Machine-learning estimates for real and hypothetical materials (not first-principles results):

With ML-r²SCAN, quasi-harmonic to first order, we obtain for Zr3Se in P42/n a mean linear thermal expansion at 300 K by r2SCAN of 9.3 10⁻⁶/K.